Estimates from a network trained on simulations for real and hypothetical materials (not first-principles results)

According to ML-r2SCAN+rVV10, amorphous As35P30Se35 (remark: a learned potential made the glass) has a density of 4.0 g/cm³.
According to ML-HSE06 hybrid DFT, the (100) surface plane of Nd2Mg3Ga20O36 in C2/m, no. 12 (from the bulk band edges) (remark: 4f levels left out) has an ionization energy of 7.7 eV.
At the ML-r2SCAN meta-GGA level, the (110) surface of MgSnAs2 in I-42d shows an ionization energy of 5.5 eV.
According to an ML model of the study of a defect (r2SCAN+rVV10, against HSE06's band edges, with one trapped carrier's self-interaction removed), Ni_Ge in BeGeP2 in Pna21, no. 33 (remark: further charges may be stable) has a defect's formation energy in mid-gap, under the growth that favours it of 1.8 eV.
According to ML-r2SCAN+rVV10, a two-layer ScHCl slab (remark: this method failed a lab check) has a work of separation of 0.23 J/m².
According to ML-r2SCAN meta-GGA, RbLiZn3O4 in Cm has a hole mass of 2.7 m_e.
According to ML-HSEsol, KSbO3 in Pm-3m, no. 221 has an estimated band gap of 1.5 eV.
According to ML-r2SCAN meta-GGA, CsMnIrH6 in P21/c, no. 14 has a bulk modulus of 23 GPa.
According to ML-HSE06+SOC, the Ga0.625In0.375As–GaSb0.4375As0.5625 heterointerface, (001) orientation, at the in-plane lattice constant of Al0.0625Ga0.9375As (remark: this method failed a lab check) has an electron barrier from the first layer into the second of 0.5 eV.
According to ML-DFT (PBEsol), TaCu in P4/mmm has a formation energy of 0.1 eV/atom.
According to ML-r2SCAN+rVV10 with HSE06 band edges, the Ag(100)–ML BiOI interface (remark: this method failed a lab check) has an electron barrier of -0.6 eV.
According to ML-r2SCAN meta-GGA, PaFePdP in P-4m2, no. 115 has a formation energy of -0.7 eV/atom.
At the ML model of the study of a defect (r2SCAN, against HSE06's band edges) level, Mg on Cu's site in Cu3In2GaSe6 in C2 (remark: further charges may be stable) shows a defect's formation energy in mid-gap, under the growth that favours it of 0.1 eV.
At the ML-r2SCAN+rVV10 level, TiTaTe2 in P-1, no. 2 shows an estimated band gap of 0.0 eV.
According to ML-r2SCAN+rVV10, a-Sb9As5Te66S20 (remark: a learned potential made the glass) has a density of 5.2 g/cm³.
At the ML-r2SCAN meta-GGA level, the (100) surface plane of Ga4ZnCo3 in I4/mmm, no. 139 shows a work function of 4.6 eV.
According to ML-r2SCAN+rVV10 with HSE06 band edges, the Mo(110)–ML PbI2 interface (remark: this method failed a lab check) has an electron barrier of 1.0 eV.
According to ML-r2SCAN meta-GGA, amorphous 41.8Ta2O5–58.2WO3 (mol%) (remark: a learned potential made the glass) has a static dielectric constant of 16.
At the ML model of the study of a defect (r2SCAN, against HSE06's band edges, with one trapped carrier's self-interaction removed) level, H_i in Zr2OF5 in C2/m, no. 12 (remark: further charges may be stable) shows a defect's formation energy in mid-gap, under the growth that favours it of 1.2 eV.
At the ML-HSE06 hybrid DFT level, I_O in Ba2Ga6O11 in Pnnm, no. 58 (remark: further charges may be stable) shows a transition level above valence band (0/-1) of 4.0 eV.
According to ML-r2SCAN meta-GGA, the (101) surface of TaNiIr2 in Cmcm has a surface energy of 2.8 J/m2.
At the ML-r2SCAN+rVV10 level, the Sn(100)–ML α-In2Se3 (octahedral In down) interface shows a unrelaxed work of separation of 0.5 J/m².
According to ML-r2SCAN meta-GGA, V2InC in P63/mmc has a plasma frequency of 3.3 eV.
At the ML-r2SCAN meta-GGA level, amorphous 85ZnO–15SiO2 (mol%) (remark: a learned potential made the glass) shows a static dielectric constant of 11.